| Formula | Functional | Remark | Interfacial work of separation [J m⁻²] |
|---|---|---|---|
| Mo(110) on ZrO2(001) (baddeleyite structure) | ML-r²SCAN+rVV10 | this method failed a lab check | 2.19 |
| Sc(0001) coating on LaAlO3(10−14) (rhombohedral perovskite structure) | ML-r²SCAN+rVV10 | this method failed a lab check | 2.14 |
| Ni(111) coating on TiC(110) (rock salt structure) | ML-r²SCAN+rVV10 | this method failed a lab check | 4.81 |
| Al(111) coating on SiO2(110) (rutile structure) | ML-r²SCAN+rVV10 | this method failed a lab check | 0.88 |
| W(110) coating on Sn-terminated SrSnO3(010) (orthorhombic perovskite structure) | ML-r²SCAN+rVV10 | this method failed a lab check | 3.09 |
| Na(110) coating on HfSi(111) (FeB structure) | ML-r²SCAN+rVV10 | this method failed a lab check | 1.13 |
| W(110) coating on YVO4(100) (zircon structure) | ML-r²SCAN+rVV10 | this method failed a lab check | 1.44 |
| Ni(001) coating on HfN(001) (rock salt structure) | ML-r²SCAN+rVV10 | this method failed a lab check | 3.73 |